Machine-learning estimates for materials that may not exist:

Compound  Space group  Functional  Plasma frequency [eV]
BaCaNiP2Pd  P4/mmm  ML-DFT (r2SCAN)  3.83
scandium copper selenide ScCu3Se4  Pmn2_1  ML-DFT (r2SCAN)  2.22
Sr3La2Y5Hf5Zn5  Pn-3  ML-DFT (r2SCAN)  1.76
intermetallic Ra5RhAu4  P4/mmm  ML-DFT (r2SCAN)  3.67
Sc4Cu2BPd6Pt  R3m  ML-DFT (r2SCAN)  3.31
LaY3Mg4Zn12Ru8  P1  ML-DFT (r2SCAN)  2.38
intermetallic Fe2NiPt9  P4/mmm  ML-DFT (r2SCAN)  4.82
manganese tin selenide Mn3Sn2Se2  R-3m  ML-DFT (r2SCAN)  3.16
intermetallic NiRh6Zn  C2/m  ML-DFT (r2SCAN)  3.58
Ba2Sr12Zn2Ag6Rh5  I-4m2  ML-DFT (r2SCAN)  1.99
Hf5C4Bi  Immm  ML-DFT (r2SCAN)  3.96
La3MgAg4  P4/mmm  ML-DFT (r2SCAN)  3.98